Task: estimate the ML-r2SCAN+rVV10 with HSE06 band edges result for RuAl(110) bonded to MgTiO3(10−14) (ilmenite structure).
Answer: electron barrier 1.17 eV

Q: What does ML-r²SCAN give for glassy Mg18.6Ta16.4B2.2O62.8 (remark: a learned potential made the glass)?
A: The static dielectric constant is 14.4.

Task: estimate the ML-r2SCAN+rVV10 result for Se/W site exchange in WSe2 [P6_3/mmc, No. 194] (charge: 0).
Answer: energy to exchange two nearby atoms 8.62 eV

Task: estimate the ML-r2SCAN+rVV10 result for GaY4P7S24 [Pm, No. 6].
Answer: bulk modulus 21.2 GPa

Q: What does ML-r²SCAN give for Tc3Ir on an a-HfSiO4 substrate (remark: a learned potential made the glass)?
A: The unrelaxed work of separation is 1.44 J/m².

Task: estimate the ML-r2SCANh result for La7ScN8 [Cm, No. 8].
Answer: electronic permittivity 7.76

Q: What does ML-r2SCAN+rVV10 give for Ra2Ca2MgMnGe3 [R-3m]?
A: The estimated band gap is 0.08 eV.

Task: estimate the ML-r2SCAN+U result for Fe3Mn3TmLa6O18 [P-4m2, No. 115] (remark: 4f levels left out).
Answer: estimated band gap 1.16 eV